formula & space group & theory & remark & result \\
\hline
NaMg$_{2}$AlSe$_{4}$ & Pmn2$_{1}$, no. 31 & ML-hybrid DFT (HSE06) & - & estimated band gap E$_{g}$ 3.67 eV \\
Ca in Ni at 400 K & - & ML-DFT (r2SCAN) & - & ΔG$_{seg}$ (bulk → GB) -1.65 eV \\
amorphous Fe49B47Si4 & - & ML-DFT (r2SCAN) & a learned potential made the glass & formation energy E$_{f}$ -0.02 eV atom⁻¹ \\
BaGa4In2 & I41/a & ML-DFT (r2SCAN) & - & ω$_{p}$ 3.68 eV \\